junction between HgMgS (68.75% Hg) and In0.75Ga0.25As0.1875P0.8125, (001) orientation, at the in-plane lattice constant of InP by ML-HSE06 + SOC (remark: this method failed a lab check) -> band offset CBM(In0.75Ga0.25As0.1875P0.8125) − CBM(Hg0.6875Mg0.3125S) 0.54 eV
Pd13 S3 [No. 36] by ML-r²SCAN -> bulk modulus B 146 GPa
CaNi on amorphous Al2O3 by ML-r²SCAN (remark: a learned potential made the glass) -> rigid work of separation 2.16 J/m²
amorphous Zn0.6Lu0.4O1.5/Ge by ML-r²SCAN with hybrid band edges (remark: a learned potential made the glass; this method failed a lab check) -> conduction-edge offset (Zn0.6Lu0.4O1.5 minus Ge) 1.31 eV
Au1 Nb3 Rh2 [No. 123] by ML-r²SCAN -> bulk modulus B 217 GPa
Mg5 Ni2 O8 [No. 71] by ML-r²SCAN+U -> formation energy from the elements -2.33 eV/atom
single-layer GeS contacted by NbC(100) by ML-r²SCAN+rVV10 -> unrelaxed W_sep 0.83 J/m²
Fm-3m SrF2(111) on Cmc21 BaZnF4(010) by ML-r²SCAN+rVV10 (remark: this method failed a lab check) -> ideal work of separation (W_sep) 0.54 J/m²